Throughout this document, values are a machine-learned model's estimates of what the named functional would produce, not calculations or measurements. Some random noise has been added.

The predicted capture energy (drop in energy on adding one neutral interstitial to the neutral cluster) for the complex formed when the Li interstitial joins a single S4V defect in Si, using surrogate HSE06, is 1.0 eV.
Question: For a carbon substitutional on silicon paired with scandium in an interstitial position (C_{Si}–Sc_{i}) in zinc-blende SiGe (compositionally ordered alloy), what is the E_bind (neutral defects, > 0 is attractive) in surrogate HSE06? Answer: 0.9 eV.
Going by surrogate HSE06, the trap binding energy (last interstitial only, all species neutral, positive if trapped) for the C interstitial trapped by a vacancy decorated with one Si on adjacent substitutional sites in diamond-cubic Ge (#227) should be about 4.94 eV.
Surrogate HSE06 predicts the binding energy (positive if they attract) (between neutral defects) for the In-B pair (In(Ge)–B(i)) in zinc-blende Si0.5Ge0.5 (F-43m, an ordered alloy) to be 1.8 eV.
According to surrogate HSE06, the overall cluster binding energy (all species neutral, positive when more stable than the fully separated parts) for a vacancy with one C and one Sb on neighbouring lattice sites in germanium equals 1.8 eV.
Our surrogate HSE06 estimate of the cumulative binding energy for a complex of one vacancy and one N and three Te on adjoining lattice sites in diamond cubic Si (remark: all defects neutral) is about 11.20 eV.
Using surrogate HSE06, we find that the Eb (neutral pair from neutral constituents, positive = bound) for the B_Si-In_Si complex in zinc-blende Si0.5Ge0.5 (F-43m, No. 216, an ordered alloy) is 0.5 eV.
In the case of a dopant-vacancy complex of composition Ga3V in diamond-cubic germanium (Fd-3m) with W at an interstitial site attached, the neutral-interstitial binding energy from surrogate HSE06 is 2.5 eV.
Entry for a substitutional vanadium dopant paired with a substitutional Sb dopant in diamond-cubic Ge: surrogate HSE06 Eb for neutral pair from neutral constituents (> 0 is attractive) = about 0.98 eV.
